# Output of a DFT surrogate for real and hypothetical materials (not first-principles results)

| formula | space group | functional | result |
|---|---|---|---|
| YAu₂Ga | R-3m, #166 | ML-r²SCAN | electronic DOS g(EF) 0.44 per eV per atom |
| HfTi₃N | C2/m, #12 | ML-r²SCAN | B/G ratio 2.0 |
| Ti₄Be₅Ge₆W₅O₄₀ | Cm, #8 | ML-r²SCAN | magnetic moment per atom 0.00 μB/atom |
| Mn3Sb4 | C2/m | ML-r²SCAN | g(EF) 0.40 per eV per atom |